{"formula": "Ca1 F10 Ti2", "sg": "#12", "xc": "ML-DFT-r2SCAN", "bulk modulus [GPa]": 29.7}